Learned estimates of DFT results for materials that may not exist (not first-principles results).

Formula; Symmetry; Case; Functional; Result
ErGa3/gallium antimonide (110); -; -; ML-r2SCAN; interfacial energy 0.55 J m⁻²
CaAgGe2; Cmcm; (110) face; ML-r2SCAN; surface energy σ 0.69 J m⁻²